Estimated by a model fitted to DFT

According to estimated r2SCAN+rVV10, Au(001) deposited on HfN(001) (rock salt type) (remark: this method has passed no lab check, and failed one on pairs that react) has a work of separation of 2.82 J/m^2.
According to estimated r2SCAN+rVV10, NaCl-type KH(100) on top of cubic InAs(100) has a work of separation of 0.55 J/m^2.
According to estimated r2SCAN+rVV10, tetragonal SrTiN₂(001) on top of chalcopyrite MgGeAs₂(001) has a work of separation of 0.69 J/m^2.
According to estimated r2SCAN+rVV10, Pm-3m Ni3Si(111) on Im-3m Mo(110) has a work of separation of 4.85 J/m^2.
At the estimated r2SCAN+rVV10 level, face-centered cubic Pt(111) on top of CrSi2-type TaGe₂(10-10) shows a work of separation of 4 J/m^2.
According to estimated r2SCAN+rVV10, cubic Cu₃NbSe₄(100) on top of cubic AlAs(100) has a work of separation of 1.2 J/m^2.
According to estimated r2SCAN+rVV10, Fm-3m NaCl(110) on F-43m GaN(110) has a work of separation of 0.73 J/m^2.
At the estimated r2SCAN+rVV10 level, tetragonal Fe₂B(001) on top of cubic V₃Sn(100) shows a work of separation of 5.13 J/m^2.
According to estimated r2SCAN+rVV10, P63/mmc Be(0001) on P63/mmc K3As(10-10) (remark: this method failed a lab check: work of separation) has a work of separation of 0.71 J/m^2.
At the estimated r2SCAN+rVV10 level, pyrite CuS₂(110) on top of cubic GaAs(110) (remark: this method failed a lab check: work of separation) shows a work of separation of 0.87 J/m^2.
According to estimated r2SCAN+rVV10, B1 MgO(100) on top of cubic NbRuSb(110) has a work of separation of 0.9 J/m^2.
At the estimated r2SCAN+rVV10 level, cubic PbSe(110) on top of monoclinic Ga₂O₃(100) shows a work of separation of 0.45 J/m^2.